Estimates, from a fitted model

-- ML-estimated phononic thermal conductivity of CuIn0.8Al0.2S2 is 4.0 W/m·K